Output of a DFT surrogate.

With ML-r²SCAN, we obtain for rhombohedral BaV₄S₈ in R3m a Young's modulus of 62 GPa. With ML-r²SCAN, we obtain for rhombohedral Sr₆Sc₂Al₂PdPt₇ in R3̄ an interband ε2 (1.5 eV) of 18. With ML-r2SCAN+rVV10, we obtain for the potassium lutetium sulfide (0001) [R3̄m]/silica (101̄0) [P3₂21] interface, coincidence cell 3 an interface dipole of -3.7 eV. With ML-r²SCAN, we obtain for tetragonal Zr₃RhAu₂ in P4/mmm a Poisson ratio of 0.41.